Estimated by a model fitted to DFT

Formula  Theory  Remark  Result
P-6m2 WC(10-10) on P63/mmc Ta4AlC3(0001)  surrogate r2SCAN+rVV10  -  separation work 5.9 J/m2
BaTe(100) grown on InSb(110)  surrogate r2SCAN+rVV10  -  separation work 0.27 J/m2
Pm-3n V3Si(100) on P-62m Pt2Ge(10-11)  surrogate r2SCAN+rVV10  -  separation work 4.49 J/m2
NiB(010) grown on LaN(100)  surrogate r2SCAN+rVV10  this method failed a lab check: work of separation  separation work 1.6 J/m2
HfGe<sub>2</sub>(010) grown on Zr<sub>3</sub>Te(100)  surrogate r2SCAN+rVV10  -  separation work 2.75 J/m2
Al(001) deposited on VB(101) (CrB type)  surrogate r2SCAN+rVV10  this method has passed no lab check, and failed one on pairs that react  ideal work of separation (W<sub>sep</sub>) 3.37 J/m2
Sn(100) on C(110) (diamond structure)  surrogate r2SCAN+rVV10  this method failed its lab check  ideal work of separation (W<sub>sep</sub>) 2.33 J/m2
Y<sub>2</sub>MoO<sub>6</sub>(010) grown on SrCN<sub>2</sub>(01-12)  surrogate r2SCAN+rVV10  -  separation work 1.11 J/m2
VNi<sub>3</sub>(112) grown on Zr<sub>3</sub>O(0001)  surrogate r2SCAN+rVV10  -  separation work 4.76 J/m2
Pt(111) grown on SrCu<sub>2</sub>O<sub>2</sub>(100)  surrogate r2SCAN+rVV10  this method failed a lab check: work of separation  separation work 1.83 J/m2
ThN(111) grown on GaPO<sub>4</sub>(0001)  surrogate r2SCAN+rVV10  this method failed a lab check: work of separation  separation work 3.42 J/m2
PdSi(011) grown on MnGa(001)  surrogate r2SCAN+rVV10  -  separation work 3.08 J/m2